Values estimated by a neural network for materials that may not exist (not calculations):

When the (110) surface plane of niobium hydride NbH (Cccm) is calculated with ML-DFT (r2SCAN), the E_vac − E_F is 4.03 eV.

When a neutral zinc vacancy in Y-Pd-Zn compound YPdZn (P-62m) (Zn-rich chemical potentials) is calculated with ML-DFT (r2SCAN), the defect formation enthalpy ΔH_f is 1.42 eV.

We ran ML-DFT (r2SCAN) on the (100) surface plane of hafnium titanium oxide HfTiO4 (Pbcn) and found that its surface energy is 1.26 J/m2.

We ran ML-DFT (r2SCAN) on an amorphous SiO2–HfO2 dielectric stack incorporating a layer of Sn–Be–O with cation fractions of 50% Sn and 50% Be (remark: a learned potential made the glass; this method failed a lab check; the HfO2 is largely crystalline) and found that its V_th shift is 0.026 V.

We ran ML-hybrid DFT (HSE06) on Ag9Sb2P11 (Cmc2_1) and found that its predicted bandgap is 0.92 eV.

When a La0.5Y0.5Al0.5Sc0.5O3/PbTi0.5Sn0.5O3 heterostructure on SrTiO3(001) is calculated with an ML model of a dielectric-dependent hybrid with spin–orbit coupling (remark: this method failed a lab check), the conduction-band offset (PbSn0.5Ti0.5O3 minus La0.5Y0.5Al0.5Sc0.5O3) is -2.52 eV.

We ran ML-r2SCAN+rVV10 on tetragonal SnO2 (100) with a monoclinic Sr2B2O5 (001) overlayer (remark: this method failed a lab check) and found that its work of interfacial separation is 1.16 J/m2.

When the Sr-Ga-Al compound Sr3Ga4Al4 (I-43m) is calculated with ML-DFT (r2SCAN), the G is 33.3 GPa.

When a-La0.44Si0.37B0.19O1.685 is calculated with ML-r2SCAN with HSE06's shift (remark: a learned potential made the glass; this method failed a lab check), the predicted Tauc band gap is 6.30 eV.

When the In-Fe compound InFe2 (P-3m1) is calculated with ML-DFT (r2SCAN) (remark: without LO-TO splitting), the maximum zone-center phonon frequency (no LO-TO splitting) is 258 1/cm.

We ran ML-r2SCAN+rVV10 on Zn14Cl17N3 (P-1) and found that its effective mass of holes is 4.3 m0.

When a-Al0.11Si0.79B0.1 is calculated with ML-DFT (r2SCAN) (remark: a learned potential made the glass), the gravimetric density is 3.65 g/cm3.

We ran ML-DFT (r2SCAN) on the thallium aluminum molybdenum oxide TlAlMo2O8 (P-3m1) and found that its predicted bandgap is 4.34 eV.

When S2H8SbNO3 (P2_1) is calculated with ML-r2SCAN+rVV10, the effective mass of holes is 3.3 m0.

We ran ML-DFT (r2SCAN) on the Sc-Zr-Rh compound ScZr3Rh4 (Pmmm) and found that its predicted bandgap is 0.00 eV.

When the (210) surface of TiRuRhGa (F-43m) is calculated with ML-DFT (r2SCAN), the surface energy is 2.74 J/m2.